Estimates, from a fitted model

For each compound: ML-estimated melting temperature [K]; ML-estimated Debye temperature Θ_D [K]; ML-estimated Young's modulus [GPa]; ML-estimated enthalpy of formation from the elements [eV/atom]; ML-estimated shear modulus [GPa]
Nd3ZnGaS7: 1538 292 80 -1.84 31.5
H26As20N4O4: 468 220 19 -0.14 7.8
Sr2SO5 (space group #12): 1553 359 75 -2.70 29.5
SnScO3: 1738 411 130 -2.80 49.1
Li4H4Pd: 820 520 71 -0.42 29.5
Li8TiO6 (space group #148): 1380 769 170 -2.38 67
CrRb(PS3)2: 1045 214 27 -0.76 10.7
FeInGaTe4: 1038 190 46 -0.35 17.9
PO5: 319 279 25 -1.12 10.0
H3Eu2I9: 552 107 15 -0.92 5.9
MnInFeTe4: 986 164 35 -0.34 13.8
HfMnSn4Ir: 1367 249 140 -0.37 54
ZnBF5: 618 316 44 -2.88 18.1
HSeCN: 369 180 14 0.26 5.3
Si0.7Sb0.3: 1018 330 90 0.05 38.2
DySe: 2468 217 90 -2.08 36.1
MnAs4O3F8: 538 219 26 -2.07 10.4
InCu8: 1262 316 130 -0.03 47.4
HfRh2: 2124 297 240 -0.74 86
Cl6Rb3Tb: 1073 163 20 -2.42 7.7
ZrTi2 (space group #227): 1682 287 90 -0.03 33.2
Nb2SB0.87C0.13: 2326 499 290 -0.95 115
TeCl2: 481 148 21 -0.51 8.3
K3LaI6: 825 116 14 -1.69 5.3
Mg17Ag4: 842 323 55 -0.06 20.5
SmK3Br6: 938 142 17 -2.11 6.8
TiIr2: 2282 344 350 -0.64 136
PrCs3Br6: 1035 115 16 -2.18 6.0
SmGeF7: 884 314 64 -3.43 25.5
K3Au2: 732 135 17 -0.25 6.5
Pr2V (space group #191): 1124 174 49 0.06 18.5
TiSbPt: 1636 261 130 -0.75 48.7